Neural-network predictions for possibly hypothetical materials (not calculations)

Calculations on the (010) surface of Sr2MgS3 (space group Cmc21) with ML-r2SCAN+rVV10 yield a VBM depth below vacuum of 4.69 eV.
With ML-r2SCAN, we obtain for the (110) face of Sm₃Cu₃Sb₄ (space group I4̄3d, #220) (remark: 4f levels left out) a VBM depth below vacuum of 4.42 eV.
Calculations on the (100) surface of BeZn4S5 (space group Imm2) with ML-r2SCAN yield a VBM depth below vacuum of 6.43 eV.
Calculations on the (110) surface of CsRbCe2Br10 (space group P2) with ML-r2SCAN+rVV10 yield a VBM depth below vacuum of 7.08 eV.
With ML-r2SCAN, we obtain for the (102) surface of NaB2H7 (space group P4122) a VBM depth below vacuum of 7.52 eV.
With ML-r2SCAN, we obtain for the (101) face of LiScO₂ (space group Pbcm, #57) a VBM depth below vacuum of 5.18 eV.
With ML-r2SCAN, we obtain for the (101) face of Ca₃SiO₅ (space group I4/mcm, #140) a VBM depth below vacuum of 5.14 eV.
Calculations on the (100) face of TaIrSn (space group F4̄3m, #216) with ML-r2SCAN+rVV10 yield a VBM depth below vacuum of 4.12 eV.
With ML-r2SCAN+rVV10, we obtain for the (010) surface of CaMgSnS4 (space group Pmc21) a VBM depth below vacuum of 6.49 eV.
With ML-r2SCAN, we obtain for the (510) face of AgSbS₂ (space group C2/c, #15) a VBM depth below vacuum of 5.38 eV.
With ML-r2SCAN, we obtain for the (100) face of Cu₂B₂SSe₃ (space group P2₁, #4) a VBM depth below vacuum of 5.18 eV.
Calculations on the (21̄1̄2) face of KLu₆Sn₂N₉ (space group P3̄1m, #162) with ML-r2SCAN+rVV10 yield a VBM depth below vacuum of 3.63 eV.